According to ML-r²SCAN, Ti$_3$Zn$_2$P$_2$O$_{11}$ in P2$_1$/c has a Debye temperature of the mean phonon frequency of 833 K.

According to ML-r2SCAN + spin-orbit coupling, Cu$_3$As$_3$P$_6$H$_4$C$_2$Cl$_{11}$ in P2$_1$/m has a valence spin splitting coefficient α of 0.0000 eV Å.

At the ML-r²SCAN level, GeAs$_2$O$_7$ in P$\bar{1}$ shows an electron density of states mass of 0.43 m_e.

At the ML-r2SCAN+rVV10 level, cubic MgAu(110) deposited on α-GaGeTe(0001) shows a shortest distance across of 3.09 Å.

At the ML-r²SCAN level, LaGd3Ga2Cu2 in Pmmm shows a Young's modulus of 71 GPa.

At the ML-r²SCAN level, CrSn8Ge7F48 in Fmmm shows a vibrational free energy (298 K) of 2 meV/atom.

At the ML-r2SCAN+rVV10 with HSE06 band edges level, the zinc-blende BN(110)/cubic PbTiO$_3$(100) heterojunction shows a conduction offset (film less substrate) of 3.21 eV.

According to ML-r2SCAN+rVV10 and r2SCAN, BaSrIn4Te4S4 in Pnma has a hole polaron mass of 1.05 m_e.

At the ML-r²SCAN level, SrMg$_3$Si$_2$ in Pmc2$_1$ (temperature: 300 K) shows a frequency below which heat is carried (90%) of 170 cm-1.

According to ML-r²SCAN, La3Mn2ZnCr2Ni3Rh in Pmn21 has a cohesive energy of 4.10 eV/atom.

At the ML-r2SCAN+rVV10 with HSE06 band edges level, tetragonal Pt$_3$Ge(101)/monoclinic Sc$_2$Si$_2$O$_7$(110) (remark: this method failed a lab check) shows a hole barrier of 3.91 eV.

At the ML-r2SCAN+rVV10 with HSE06 band edges level, I-42m Zr3GeO8(103) on P4/nmm BiOF(001) shows a conduction offset (film less substrate) of 1.65 eV.